These calculated values have been blurred a little, so none is exact.

Property: ΔE_seg (bulk Ge → interface); system: B in place of Ge or Si at the interface of Ge on Si(110) (1.59×10¹⁴ per cm²); approximate r2SCAN value: 0.08 eV.
With approximate r2SCAN+rVV10 with HSE06 band edges, the CBO (Cu2WS4 − GaS) for Cu2WS4 on GaS is -0.28 eV.
Approximate r2SCAN+rVV10 with HSE06 band edges predicts the VBO (K3Bi − NiO) for a K3Bi(10-11)/NiO(100) stack to be about 2.35 eV.
For the VBO (WS2 − Si0.6B0.4O1.8) of amorphous Si0.6B0.4O1.8 on monolayer WS2 (remark: a learned potential made the glass; this method failed its lab check), approximate r2SCAN with hybrid band edges yields 5.25 eV.
Result for the single-layer ZrS3/CoSi2(110) interface (remark: this method failed a lab check: a barrier's change between two contacts, against spectra), approximate r2SCAN+rVV10 with HSE06 band edges level, Schottky barrier height for electrons: 0.13 eV.
Question: For F on O's site next to Ti on Mg's site in MgO (Fm-3m), what is the charge-state transition level (+1/+2) referenced to the VBM in approximate PBE0? Answer: 4.8 eV.
Next is a crystalline Ti3AlN4/a-ZrO2 stack (remark: a learned potential made the glass), where approximate r2SCAN puts the work of separation with slabs frozen at the interface geometry at about 2.8 J m⁻².
Applied to a CaTa4O11(10-12)/hexagonal GaN(10-10) stack, approximate r2SCAN+rVV10 with HSE06 band edges gives the VBO (CaTa4O11 − GaN) as -1.53 eV.
For reference, the approximate HSE06 pair binding energy (> 0 is attractive) for neutral pair from neutral constituents for the complex formed by C replacing O and Li replacing Ga in monoclinic Ga2O3 (remark: C_O–Li_Ga(0) has rearranged away from the named sites) is about 3.96 eV.
For In migration by the interstitial mechanism in BeO (P63mc, wurtzite, charge +3) (remark: In r2SCAN a form with the displaced host atom further from the guest, or the host further rearranged, lies up to 0.2 eV below the lowest compact form), approximate HSE06 gives the migration energy in the (0 0 1) plane as 2.2 eV.
If you need the migration barrier along [0 0 1] for Be interstitial migration in Si3N4 (#176, β-phase, +2 charge state), approximate r2SCAN gives about 0.41 eV.
System: a solid solution of carbon in ruthenium at a temperature of 400 K; functional: approximate r2SCAN; grain boundary segregation free energy: about -0.96 eV.
Note on the complex formed by a substitutional Mg atom and a substitutional P atom in cubic diamond (C): pair binding energy (> 0 is attractive) for Fermi energy at the conduction band edge with approximate HSE06 is about 1.0 eV.
Within approximate r2SCAN+rVV10, the work of separation (WoS) for Fe(100) on CuS2(100) comes to about 3.65 J m⁻².
The table lists the approximate r2SCAN+rVV10 unrelaxed interfacial cleavage energy for the single-layer WS2/ZrTe2 interface as 0.70 J m⁻².
With approximate r2SCAN (VASP, relaxed), the change in n-type Schottky barrier height for As-doped a-Ti0.50Si0.50/Si contact sample 26 (dopant on Si site 2, layer 2, coordination: 1 Ti + 4 Si) is -0.20 eV.
Approximate HSE06 (VASP, unrelaxed, k points: 2) E_seg relative to the bulk for Ga for Si in the film (site 5, with 6 Ti and 3 Si as neighbours) at a contact of amorphous Ti0.50Si0.50 on Si, sample 2: about -0.7 eV.
System: the complex formed by Mg replacing Hf and Ti replacing Hf in baddeleyite-type HfO2; functional: approximate HSE06; charge-state transition level (-3/-2) referenced to the VBM: about 4.44 eV.
